Estimated by a model fitted to DFT

θ-alumina in C2/m, oxygen vacancy neighboring nickel at an interstitial site by ML-predicted hybrid DFT (HSE06) => pair binding energy (EF at the CBM, positive = bound) 1.33 eV
wurtzite GaN in P63mc, Mo on Ga's site next to interstitial Cr by surrogate hybrid DFT (HSE06) => pair binding energy (Mo(Ga)⁺³ + Cr(i)⁺² ⇌ (Mo(Ga)–Cr(i))⁺⁵, positive = bound) -2.23 eV
aluminum nitride, lanthanum dopant on an aluminum site neighboring hydrogen at an interstitial site by estimated hybrid DFT (HSE06) => pair binding energy (La(Al)⁰ + H(i)⁻¹ ⇌ (La(Al)–H(i))⁻¹, positive = bound) 0.34 eV
4H-silicon carbide, boron dopant on a silicon site neighboring a barium dopant on a carbon site by estimated hybrid DFT (HSE06) => pair binding energy (neutral pair from neutral constituents, positive = bound) 3.56 eV
silicon, substitutional arsenic atom neighboring a substitutional boron atom by ML-predicted hybrid DFT (HSE06) => pair binding energy (As(Si)⁺¹ + B(Si)⁻¹ ⇌ (As(Si)–B(Si))⁰, positive = bound) 0.37 eV
monoclinic gallium oxide, sulfur dopant on an oxygen site neighboring chlorine at an interstitial site by ML-estimated hybrid DFT (HSE06) (remark: shallow levels aren't counted) => (+3/+1) charge transition level above the VBM 1.41 eV
orthorhombic disilicon dinitride oxide in Cmc2_1, zirconium dopant on a silicon site neighboring lithium at an interstitial site by ML-predicted hybrid DFT (HSE06) (remark: shallow levels aren't counted) => (+1/-1) charge transition level above the VBM 4.58 eV
monoclinic hafnium oxide in P2_1/c, boron dopant on a hafnium site neighboring a niobium dopant on a hafnium site by ML-hybrid DFT (HSE06) (remark: shallow levels aren't counted) => (+1/0) charge transition level above the VBM 0.76 eV
α-quartz silica in P3_221, aluminum dopant on a silicon site neighboring a copper dopant on a silicon site by ML-hybrid DFT (HSE06) => pair binding energy (Al(Si)⁻¹ + Cu(Si)⁻² ⇌ (Al(Si)–Cu(Si))⁻³, positive = bound) -1.32 eV
monoclinic zirconia in P2_1/c, indium dopant on a zirconium site neighboring a nickel dopant on a zirconium site by ML-hybrid DFT (HSE06) => pair binding energy (In(Zr)⁻¹ + Ni(Zr)⁰ ⇌ (In(Zr)–Ni(Zr))⁻¹, positive = bound) 0.25 eV
germanium, substitutional magnesium atom neighboring cobalt at an interstitial site by ML-predicted hybrid DFT (HSE06) => pair binding energy (Mg(Ge)⁻² + Co(i)⁺¹ ⇌ (Mg(Ge)–Co(i))⁻¹, positive = bound) 0.82 eV
gallium arsenide, antisite arsenic on the gallium sublattice neighboring an indium dopant on a gallium site by ML-predicted hybrid DFT (HSE06) => pair binding energy (neutral pair from neutral constituents, positive = bound) 0.08 eV
2H-tungsten disulfide in P6_3/mmc, rhenium dopant on a tungsten site neighboring chromium at an interstitial site by ML-predicted hybrid DFT (HSE06) => pair binding energy (EF at the VBM, positive = bound) -0.83 eV
zinc oxide, iron dopant on a zinc site neighboring lithium at an interstitial site by surrogate hybrid DFT (HSE06) => pair binding energy (EF at the VBM, positive = bound) -0.62 eV
2H-tungsten diselenide in P6_3/mmc, nitrogen dopant on a selenium site neighboring a phosphorus dopant on a selenium site by ML-hybrid DFT (HSE06) => pair binding energy (EF at midgap, positive = bound) -0.21 eV
fluorite calcium fluoride, chlorine dopant on a fluorine site neighboring chlorine at an interstitial site by ML-estimated hybrid DFT (HSE06) => pair binding energy (Cl(F)⁺¹ + Cl(i)⁺¹ ⇌ (Cl(F)–Cl(i))⁺², positive = bound) 0.88 eV
CuAu-type In0.5Ga0.5As, aluminum dopant on a gallium site neighboring a phosphorus dopant on a gallium site, long-range-ordered alloy by ML-hybrid DFT (HSE06) (remark: shallow levels aren't counted) => (+2/+1) charge transition level below the CBM 0.16 eV
bixbyite yttrium oxide in Ia-3, migration of the lutetium interstitial, +3 charge state by ML-predicted DFT (r2SCAN) => migration barrier 1.93 eV
cubic boron arsenide, molybdenum dopant on a boron site neighboring cobalt at an interstitial site by surrogate hybrid DFT (HSE06) (remark: shallow levels aren't counted) => (+1/0) charge transition level below the CBM 0.59 eV
HfZrO4 in Pc, C on Zr's site next to Re on Hf's site, an ordered alloy by surrogate hybrid DFT (HSE06) (remark: shallow levels aren't counted) => (+1/0) charge transition level above the VBM 3.89 eV
zinc telluride, zirconium dopant on a zinc site neighboring fluorine at an interstitial site by estimated hybrid DFT (HSE06) => pair binding energy (EF at the CBM, positive = bound) 0.32 eV
cuprite cuprous oxide, hafnium dopant on a copper site neighboring a nickel dopant on a copper site by ML-predicted hybrid DFT (HSE06) => pair binding energy (neutral pair from neutral constituents, positive = bound) 0.68 eV
monoclinic IGZO in P2/m, lithium dopant on an indium site neighboring an antimony dopant on an indium site, long-range-ordered alloy by ML-predicted hybrid DFT (HSE06) => pair binding energy (Li(In)⁻¹ + Sb(In)⁺² ⇌ (Li(In)–Sb(In))⁺¹, positive = bound) 0.95 eV
bixbyite scandium oxide in Ia-3, migration of the copper interstitial, neutral by ML-estimated DFT (r2SCAN) => migration barrier 0.75 eV
zinc-blende InP in F-43m, P on In's site next to interstitial C by ML-hybrid DFT (HSE06) => pair binding energy (P(In)⁺² + C(i)⁰ ⇌ (P(In)–C(i))⁺², positive = bound) 1.44 eV
magnesium oxide, arsenic dopant on an oxygen site neighboring a boron dopant on a magnesium site by estimated hybrid DFT (HSE06) => pair binding energy (neutral pair from neutral constituents, positive = bound) 5.38 eV
hexagonal boron nitride, germanium dopant on a boron site neighboring fluorine at an interstitial site by estimated hybrid DFT (HSE06) (remark: shallow levels aren't counted) => (0/-1) charge transition level above the VBM 4.58 eV
zinc-blende ZnS in F-43m, titanium dopant on a zinc site neighboring chromium at an interstitial site by surrogate hybrid DFT (HSE06) => pair binding energy (Ti(Zn)⁰ + Cr(i)⁰ ⇌ (Ti(Zn)–Cr(i))⁰, positive = bound) 0.68 eV
gallium phosphide, migration of the palladium interstitial, +2 charge state by ML-DFT (r2SCAN) => migration barrier 0.93 eV
tetragonal strontium titanate in I4/mcm, migration of the F(O)–V(O) pair, +3 charge state by surrogate hybrid DFT (HSE06) => migration barrier 0.58 eV
rhombohedral lanthanum aluminate in R-3c, arsenic dopant on an oxygen site neighboring potassium at an interstitial site by estimated hybrid DFT (HSE06) => pair binding energy (As(O)⁺³ + K(i)⁺¹ ⇌ (As(O)–K(i))⁺⁴, positive = bound) -0.11 eV
2H-MoS2 in P63/mmc, As on Mo's site next to Y on Mo's site by surrogate hybrid DFT (HSE06) => pair binding energy (neutral pair from neutral constituents, positive = bound) 0.91 eV